RuPt5 (space group C2/m) by ML-DFT-r2SCAN → log moment slope with log volume 6.1
BeCr5CoIr2Ru (space group Pm) by ML-DFT-r2SCAN → log moment slope with log volume 2.5
MgV3ZnSiN2 (space group F-43m, no. 216) by ML-DFT-r2SCAN → log moment slope with log volume 3.7
La3Cu2Zn4 (space group P-1, no. 2) by ML-DFT-r2SCAN → log moment slope with log volume 1.8
Fe5Ga3In (space group P63/mcm, no. 193) by ML-DFT-r2SCAN → log moment slope with log volume 0.7
Ca2MgIrO6 (space group P21/c) by ML-r²SCAN+U → log moment slope with log volume 0.2
ScVPt2Sb2 (space group Pmn21, no. 31) by ML-DFT-r2SCAN → log moment slope with log volume 1.4
SrNiFeNbO6 (space group C2, no. 5) by ML-r²SCAN+U → log moment slope with log volume 0.1
CoF3 (space group R-3) by ML-r²SCAN+U → log moment slope with log volume 0.0
Mg2Sc11Mn2Al5 (space group I-4, no. 82) by ML-DFT-r2SCAN → log moment slope with log volume 0.8
BaMnO2I (space group Cmcm, no. 63) by ML-r²SCAN+U → log moment slope with log volume 0.1
CeZnSbS (space group P4/nmm) by ML-DFT-r2SCAN → log moment slope with log volume 0.3
Tb6Co2In (space group Immm, no. 71) by ML-DFT-r2SCAN (remark: 4f moments left out) → log moment slope with log volume 4.6
Tb6Fe2Ga (space group Immm) by ML-DFT-r2SCAN (remark: 4f moments left out) → log moment slope with log volume 1.3
Al8Fe4Ge3Pt9 (space group R-3, no. 148) by ML-DFT-r2SCAN → log moment slope with log volume 0.8
Ca3NiZn3 (space group C2/m, no. 12) by ML-DFT-r2SCAN → log moment slope with log volume 1.4